Estimated by a model fitted to DFT

Compound & Functional & Work of separation [J/m²] \\
\hline
δ-Ni2Si(100) with a tetragonal Co2B(211) overlayer & ML-r2SCAN+rVV10 & 4.5 \\